ML estimates for possibly hypothetical materials.

We ran ML-r2SCAN meta-GGA on S2PdGe3 (Pmm2) and found that its absorption of a small sphere in water (700 to 1350 nm) is 5.4 μm²/μm³.
We ran ML-r2SCAN meta-GGA on Sr₃In₂Sn₂ (C2/m) and found that its absorption of a small sphere in water (700 to 1350 nm) is 6.0 μm²/μm³.